Machine-learning estimates, not calculations

ML-predicted r²SCAN+rVV10 predicts that cubic BaSe (100) on tetragonal CaMoO4 (101) has a work of separation of 0.8 J m-2.
ML-predicted r²SCAN+rVV10 gives cubic Ta3Al2C (100) on cubic Rb2PtCl6 (100) (remark: this method failed a lab check: work of separation) a work of separation of 0.8 J m-2.
ML-predicted r²SCAN+rVV10 predicts that trigonal CaSb2O6 (10-11) on cubic SrF2 (111) has a work of separation of 1 J m-2.
ML-predicted r²SCAN+rVV10 gives hexagonal TaB2 (10-11) on hexagonal Ru (0001) a work of separation of 4.2 J m-2.